Estimates for ideal, clean interfaces

α2-Ti3Al(0001)/spinel Mg2GeO4(111); estimated r2SCAN+rVV10 (remark: this method failed a lab check: work of separation); separation work: 3.8 J m-2
cubic Laves phase PrPt2(100)/cubic PbSe(100); estimated r2SCAN+rVV10 (remark: this method failed a lab check: work of separation); separation work: 1.6 J m-2
P21/m Pt6Si5(001) on P4/nmm ZrSiSe(001); estimated r2SCAN+rVV10; separation work: 0.9 J m-2
TiSi2(021) (Cmcm)/rhombohedral MoB2(01-12); estimated r2SCAN+rVV10; separation work: 2.9 J m-2
bcc Ta(110)/tetragonal LuVO4(110); estimated r2SCAN+rVV10 (remark: this method failed a lab check: work of separation); separation work: 2.1 J m-2
hexagonal Tc(10-10)/hexagonal Zr5Al3C(10-10); estimated r2SCAN+rVV10; separation work: 4.3 J m-2
tetragonal WB(001)/hexagonal TaSi2(10-10); estimated r2SCAN+rVV10; separation work: 3.6 J m-2
trigonal ZrTe2(0001)/hexagonal Nb2AlC(0001); estimated r2SCAN+rVV10; separation work: 1.9 J m-2
tetragonal Si3Ge(110) [diamond structure (100)]/orthorhombic Bi2GeO5(100); estimated r2SCAN+rVV10; separation work: 3.1 J m-2
Re(0001) in contact with bixbyite-structured Sc2O3(110); estimated r2SCAN+rVV10 (remark: this method failed a lab check: a work of adhesion's change between two substrates); ideal work of separation (W_sep): 1.5 J m-2
fcc Ac(111)/orthorhombic antiperovskite Sr3SiO(100); estimated r2SCAN+rVV10 (remark: this method failed a lab check: work of separation); separation work: 0.8 J m-2
tetragonal CoPt(100)/tetragonal Pb2ZrTiO6(100) [perovskite (110)]; estimated r2SCAN+rVV10 (remark: this method failed a lab check: work of separation); separation work: 1.6 J m-2
orthorhombic Cr3C2(101)/cubic SrS(100); estimated r2SCAN+rVV10 (remark: this method failed a lab check: work of separation); separation work: 1.7 J m-2
rhombohedral LaAlO3(0001)/trigonal La2O2Se(0001); estimated r2SCAN+rVV10; separation work: 0.9 J m-2
tetragonal Ni2B(110)/delafossite PtCoO2(01-12); estimated r2SCAN+rVV10; separation work: 2.8 J m-2
cubic SrTe(100)/4H SiC(11-20); estimated r2SCAN+rVV10; separation work: 0.7 J m-2